To the reader: each result here is what a machine-learned model estimates the named functional would give, not a calculation or measurement. Some random noise has been added.

According to ML-estimated HSE06, the pairwise binding energy for the Sb_Zn substitutional defect paired with a vacant Zn site at nearest-neighbour distance in zinc-blende ZnTe (remark: all defects neutral) equals about 2.78 eV.
Within ML-estimated HSE06, the pairing energy (isolated neutral defects minus neutral pair, positive if bound) for the As_O substitutional defect paired with B at an interstitial site at nearest-neighbour distance in InGaZnO4 (P2/m) comes to about 1.79 eV.
What does ML-estimated HSE06 give for the binding energy (neutral pair relative to its separate neutral parts, positive if bound) of substitutional In on the Ti site and Ge on the Ti sublattice side by side in TiO2 (I41/amd)? 0.9 eV.
Checked the ML-estimated HSE06 complex binding energy (sum of the two neutral formation energies minus that of the neutral pair) for Nb occupying one Zn site in the first coordination shell of Si at a site normally held by S in ZnS and got 4.1 eV.
We consider the first-neighbour pair formed by substitutional Sb on the Sn site and Ag at an interstitial site in rutile SnO2, for which the ML-estimated HSE06 binding energy (separated minus paired, all defects neutral) is 0.1 eV.
ML-estimated HSE06 puts the pair binding energy (neutral charge states, negative if unbound) for interstitial Li with Zn at an interstitial site as its nearest neighbour in La2O3 at about 1.6 eV.
In this work, the neutral-pair binding energy for the 1NN complex of interstitial Zn with a single Cl atom replacing P in zinc-blende GaP at the ML-estimated HSE06 level is about 0.9 eV.
If you need the pairwise binding energy for Sr occupying one Ti site immediately neighbouring one Pt atom in an interstitial position in rutile TiO2 (remark: all defects neutral), ML-estimated HSE06 gives 4.26 eV.
Entry for the nearest-neighbour configuration of an extra Ag atom between lattice sites and O on the As sublattice in InGaAs2 (P-4m2): ML-estimated HSE06 pair binding strength (energy by which the neutral pair lies below its separate neutral constituents) = 0.66 eV.
The pair binding energy obtained with ML-estimated HSE06 for the 1NN complex of Ga occupying one Al site with Re on the Al sublattice in Al2O3 (C2/m) (remark: all defects neutral) is 0.9 eV.
With exchange and correlation described by ML-estimated HSE06, the neutral binding energy (referenced to the two isolated neutral defects, positive if pairing is favoured) for a pair of adjacent defects in SnO comprising Si substituting for O and the F_i defect is about 1.11 eV.
Note on the S-on-O substitution with one Cr atom in an interstitial position as its nearest neighbour in SrTiO3: pair dissociation energy (energy needed to split the neutral pair into isolated neutral defects) with ML-estimated HSE06 is about 1.24 eV.
The table lists the ML-estimated HSE06 binding energy (separated minus paired, all defects neutral) for the Pd_i defect and Sb on the Mg sublattice in adjacent positions in the rock-salt MgO lattice as about 2.3 eV.
ML-estimated HSE06 binding energy for HfZrO4 (Pc) containing substitutional Pd on the Hf site and Si substituting for Hf as nearest neighbours (remark: all defects neutral): 1.31 eV.
Next is substitutional C on the Zr site as a nearest neighbour of Sr at a site normally held by Hf in Hf0.5Zr0.5O2 in hafnia's polar orthorhombic form, with Hf and Zr in alternate (001) planes (remark: all defects neutral), where ML-estimated HSE06 puts the pair binding energy at 0.7 eV.
Next is F substituting for O with a single Zr interstitial as its nearest neighbour in Y2O3 (Ia-3), where ML-estimated HSE06 puts the binding energy (cost of moving the two defects far apart, all species neutral) at -0.6 eV.
The ML-estimated HSE06 functional places the pair binding energy (neutral charge states, negative if unbound) for a defect pair in α-Al2O3 with P substituting for O next to substitutional Bi on the O site at about 2.4 eV.
